Estimates, from a fitted model

For each compound: ML-estimated formation enthalpy [eV/atom]; ML-estimated Debye temperature [K]; ML-estimated Hill shear modulus [GPa]; ML-estimated Young's modulus [gigapascals]
AgZrSN | -1.16, 304, 44, 120
I<sub>3</sub>S<sub>2</sub> | 0.01, 112, 6.0, 15
Sn3W | 0.06, 235, 48, 130
V4Sn | -0.15, 401, 66, 170
NiIr<sub>2</sub> | 0.02, 401, 160, 410
HoAlH<sub>6</sub> (R-3m, no. 166) | -0.30, 519, 49, 120
Na<sub>3</sub>MoN<sub>3</sub> (Cc, no. 9) | -0.47, 385, 26, 66
Rb<sub>3</sub>Al<sub>5</sub> | -0.07, 239, 14, 35